ML-r2SCAN+rVV10 with HSE06 band edges predicts that the Cu3Au-type HfIr3(110)/cubic CdF2(110) interface (remark: this method failed a lab check) has a Φ_Bn of 0.2 eV.
ML-r2SCAN+rVV10 gives amorphous Si0.98Zr0.02O1.38N0.41 (remark: a learned potential made the glass) a ρ of 2.5 g/cm³.
ML-r2SCAN+rVV10 with HSE06 band edges predicts that Fm-3m NbN(100) on P63mc InN(10-10) (remark: this method failed a lab check) has a Φ_Bn of -0.7 eV.
ML-HSE06 + SOC predicts that Zn0.25Mg0.75Se0.4375Te0.5625/Zn0.5625Mg0.4375Te on GaSb(110) (remark: this method failed a lab check) has a valence-band edge of Zn0.25Mg0.75Se0.4375Te0.5625 above that of Zn0.5625Mg0.4375Te of -0.6 eV.
ML-r2SCAN+rVV10 with HSE06 band edges predicts that the orthorhombic V3B4(001)/hexagonal LiO(11-20) interface, lattice match 2 (remark: this method failed a lab check) has a Φ_Bn of 1.5 eV.
an ML model of a learned potential gives amorphous Si50Y43Sc7 oxynitride with 32% N a ρ of 4.0 g/cm³.
ML-r2SCAN+rVV10 gives Pd(001) on Ta-ended Ta2N(0001) (ε-Fe2N structure) (remark: this method failed a lab check) an interfacial work of separation of 5.8 J m-2.
an ML model of the study of a defect (r2SCAN+rVV10, against HSE06's band edges) gives the H_i defect in monoclinic Al7TlSb8 in C2, monoclinic (remark: further charges may be stable) a defect formation energy at mid-gap under the most favorable growth conditions of 1.6 eV.
ML-r2SCAN gives tetragonal BiAc2O2 in I4/mmm, tetragonal (remark: without LO-TO splitting) a highest phonon wavenumber at q = 0 (without LO–TO splitting) of 423 cm^-1.
ML-r2SCAN+D3 gives amorphous Se52Ge41Si7 (remark: a learned potential made the glass) an energy of formation (E_form) of -0.2 eV/atom.
ML-r2SCAN+rVV10 with HSE06 band edges gives cubic ZnSe(110) on a BiAs(110) (F-43m) substrate a valence-band edge of ZnSe above that of BiAs of -1.1 eV.
ML-r2SCAN predicts that monoclinic Pd17La7P12 in C2/m, monoclinic has an estimated E_gap of 0.0 eV.
ML-r2SCAN gives tetragonal YCl2Rh3 in P4/mmm, tetragonal a K_0 of 59 GPa.
ML-r2SCAN predicts that monoclinic Zn3Tl3Ge5 in P21/m, monoclinic has an estimated E_gap of 0.0 eV.
ML-r2SCAN+rVV10 predicts that cubic In16Te21Se3 in P-43m, cubic has a hole effective mass of 1.3 m_e.
ML-r2SCAN, quasi-harmonic to first order predicts that orthorhombic MgSrF4 in Cmc21, orthorhombic has an average linear CTE at 300 K (r2SCAN) of 18 ×10⁻⁶ K⁻¹.